A fitted model's guesses for materials that may not exist (not first-principles results):

| formula | space group | system | theory | E_m [eV] |
|---|---|---|---|---|
| FeSr₂SbO₆ | P2₁/c, #14 | Sr vacancy hopping, ion charge: 2, path: the easiest | ML-HSE06 on a learned potential's paths | 3.12 |
| Sn₂Sr₅As₆ | Pbam, #55 | migration of the Sr interstitial, ion charge: 2, path: the easiest | ML-r2SCAN+rVV10 on a learned potential's paths | 0.83 |
| bixbyite gallium oxide | - | migration of the Ga interstitial, ion charge: 3, path: the easiest | ML-r2SCAN on a learned potential's paths | 1.25 |
| pentaniobium trisilicide (Nb₅Si₃) | I4/mcm, #140 | Nb vacancy hopping, path: the easiest | ML-r2SCAN on a learned potential's paths | 1.20 |
| CaSi₂O₅ | Cmce, #64 | Ca vacancy hopping, ion charge: 2, path: the easiest | ML-HSE06 on a learned potential's paths | 2.74 |
| nickel monoboride (NiB) | Pnma, #62 | migration of the B interstitial, path: the easiest | ML-r2SCAN on a learned potential's paths | 0.82 |
| Al₂C₃N₆ | R-3c, #167 | Al vacancy hopping, ion charge: 3, path: the easiest | ML-r2SCAN on a learned potential's paths | 1.75 |
| Zn4RhGaO7 | P63/mmc | Zn migration by the vacancy mechanism, charge: 2, path: the easiest | ML-HSE06 on a learned potential's paths | 0.85 |
| MgGa2GeN4 | I-42m | N migration by the vacancy mechanism, charge: -3, path: the easiest | ML-r2SCAN on a learned potential's paths | 1.82 |
| BiAgSrTe₃ | P2₁/m, #11 | Ag vacancy hopping, ion charge: 1, path: the easiest | ML-HSE06 on a learned potential's paths | 0.81 |
| SbMg3 | P63/mmc | Mg migration by the vacancy mechanism, path: the easiest | ML-r2SCAN on a learned potential's paths | 0.39 |
| Fe₉AlHfC₄ | Pmmn, #59 | migration of the Fe interstitial, path: the easiest | ML-r2SCAN on a learned potential's paths | 0.84 |
| Lu₂Sr₂O₇ | Ima2, #46 | migration of the Sr interstitial, ion charge: 2, path: the easiest | ML-r2SCAN on a learned potential's paths | 0.76 |
| IrCoTi₂ | P4/mmm, #123 | Ir vacancy hopping, path: the easiest | ML-r2SCAN on a learned potential's paths | 2.47 |
| Ga₄VLa₃O₁₃ | Pnma, #62 | La vacancy hopping, ion charge: 3, path: the easiest | ML-r2SCAN on a learned potential's paths | 2.64 |
| boron phosphide (BP) | F-43m, #216 | B vacancy hopping, ion charge: 3, path: the easiest | ML-r2SCAN on a learned potential's paths | 3.70 |